Surrogate-model predictions for possibly hypothetical materials:

Ca5Pt2Ge in I4/mcm by ML-r2SCAN meta-GGA -> product of resistivity and electron mean free path along the least favourable axis 40.4 ×10⁻¹⁶ Ω m²
Mo1 Si1 Yb1 in Fdd2, #43 by ML-r2SCAN meta-GGA -> product of resistivity and electron mean free path along the least favourable axis 37.7 ×10⁻¹⁶ Ω m²
ZrIrGe in Pnma by ML-r2SCAN meta-GGA -> product of resistivity and electron mean free path along the least favourable axis 24.8 ×10⁻¹⁶ Ω m²
Al5 Co1 La2 W2 Zn4 in R3m, #160 by ML-r2SCAN meta-GGA -> product of resistivity and electron mean free path along the least favourable axis 45.2 ×10⁻¹⁶ Ω m²
Al1 Nd2 Rh2 in Fdd2, #43 by ML-r2SCAN meta-GGA -> product of resistivity and electron mean free path along the least favourable axis 30.0 ×10⁻¹⁶ Ω m²
As5 Pt6 Y1 in Cmmm, #65 by ML-r2SCAN meta-GGA -> product of resistivity and electron mean free path along the least favourable axis 28.3 ×10⁻¹⁶ Ω m²
N1 O5 Y6 in C2/m, #12 by ML-r2SCAN meta-GGA -> product of resistivity and electron mean free path along the least favourable axis 14.9 ×10⁻¹⁶ Ω m²
Ca1 In1 Ni1 in Pnma, #62 by ML-r2SCAN meta-GGA -> product of resistivity and electron mean free path along the least favourable axis 25.0 ×10⁻¹⁶ Ω m²
Ca6 Y7 in P-1, #2 by ML-r2SCAN meta-GGA -> product of resistivity and electron mean free path along the least favourable axis 76 ×10⁻¹⁶ Ω m²
Sc2RhAuGa4 in Amm2 by ML-r2SCAN meta-GGA -> product of resistivity and electron mean free path along the least favourable axis 23.7 ×10⁻¹⁶ Ω m²
Fe1 Nb1 Ru1 Zn1 in I-4m2, #119 by ML-r2SCAN meta-GGA -> product of resistivity and electron mean free path along the least favourable axis 30.4 ×10⁻¹⁶ Ω m²
Co1 Ga2 Ni1 Pt12 in Pbam, #55 by ML-r2SCAN meta-GGA -> product of resistivity and electron mean free path along the least favourable axis 14.4 ×10⁻¹⁶ Ω m²
Al2 C3 In2 Ta2 Y4 in P4/mmm, #123 by ML-r2SCAN meta-GGA -> product of resistivity and electron mean free path along the least favourable axis 51 ×10⁻¹⁶ Ω m²
Ca2Pt3CuAs4 in P-4m2 by ML-r2SCAN meta-GGA -> product of resistivity and electron mean free path along the least favourable axis 31.2 ×10⁻¹⁶ Ω m²
Cu1 Rh1 Y4 in I422, #97 by ML-r2SCAN meta-GGA -> product of resistivity and electron mean free path along the least favourable axis 29.1 ×10⁻¹⁶ Ω m²
Ba3Pd8In3 in C2/m by ML-r2SCAN meta-GGA -> product of resistivity and electron mean free path along the least favourable axis 34.6 ×10⁻¹⁶ Ω m²
Al2 Bi2 Te5 in P-3m1, #164 by ML-r2SCAN meta-GGA -> product of resistivity and electron mean free path along the least favourable axis 199 ×10⁻¹⁶ Ω m²
As1 Ir1 K1 Pt1 Si1 in Imm2, #44 by ML-r2SCAN meta-GGA -> product of resistivity and electron mean free path along the least favourable axis 91 ×10⁻¹⁶ Ω m²
Ag1 Ga2 Ho1 Pt1 Rh2 in P-6m2, #187 by ML-r2SCAN meta-GGA -> product of resistivity and electron mean free path along the least favourable axis 19.5 ×10⁻¹⁶ Ω m²
Ir1 Mg4 Sc5 in Cmce, #64 by ML-r2SCAN meta-GGA -> product of resistivity and electron mean free path along the least favourable axis 28.3 ×10⁻¹⁶ Ω m²
Ba2RhGa3Al4 in P-4m2 by ML-r2SCAN meta-GGA -> product of resistivity and electron mean free path along the least favourable axis 39.4 ×10⁻¹⁶ Ω m²
Al3 Ir1 Sc4 in Pmmm, #47 by ML-r2SCAN meta-GGA -> product of resistivity and electron mean free path along the least favourable axis 38.1 ×10⁻¹⁶ Ω m²
TaGa2Ni3Ge4Pt2Au in R-3m by ML-r2SCAN meta-GGA -> product of resistivity and electron mean free path along the least favourable axis 31.0 ×10⁻¹⁶ Ω m²
Mg1 Ni2 Sb2 in Immm, #71 by ML-r2SCAN meta-GGA -> product of resistivity and electron mean free path along the least favourable axis 16.9 ×10⁻¹⁶ Ω m²
NbFe3Ga2 in C2/m by ML-r2SCAN meta-GGA -> product of resistivity and electron mean free path along the least favourable axis 37.3 ×10⁻¹⁶ Ω m²
Mg2 Ni3 Sc3 in P6_3/mcm, #193 by ML-r2SCAN meta-GGA -> product of resistivity and electron mean free path along the least favourable axis 20.0 ×10⁻¹⁶ Ω m²
Au1 Cu4 Mn6 Sb3 in P-6c2, #188 by ML-r2SCAN meta-GGA -> product of resistivity and electron mean free path along the least favourable axis 39.0 ×10⁻¹⁶ Ω m²
Au10 Ga7 Mg5 Mn1 Zn1 in R-3m, #166 by ML-r2SCAN meta-GGA -> product of resistivity and electron mean free path along the least favourable axis 18.5 ×10⁻¹⁶ Ω m²
Co2 Cu1 Se3 in P2/m, #10 by ML-r2SCAN+rVV10 -> product of resistivity and electron mean free path along the least favourable axis 63 ×10⁻¹⁶ Ω m²
Mg1 Pt1 Y1 in P6_3/mmc, #194 by ML-r2SCAN meta-GGA -> product of resistivity and electron mean free path along the least favourable axis 15.8 ×10⁻¹⁶ Ω m²
Ag1 Ca3 Pt2 in P4/mmm, #123 by ML-r2SCAN meta-GGA -> product of resistivity and electron mean free path along the least favourable axis 20.4 ×10⁻¹⁶ Ω m²
Ca1 Rh1 Si2 Zn1 in I-4m2, #119 by ML-r2SCAN meta-GGA -> product of resistivity and electron mean free path along the least favourable axis 13.8 ×10⁻¹⁶ Ω m²